SrCd$_{3}$TeSe$_{3}$ [No. 121], La$_{Sr}$, defect formation energy minimized over growth conditions / ML-r2SCAN+rVV10 with HSE06 band edges (remark: further charges may be stable) / formation energy ΔE$_{f}$ with the Fermi level at the center of the bandgap: -0.3 eV
Sc4C3 [I-43d], Sc vacancy, in the growth that favours it most / ML-r2SCAN with HSE06 band edges (remark: further charges may be stable) / formation energy ΔE$_{f}$ with the Fermi level at the center of the bandgap: 2.4 eV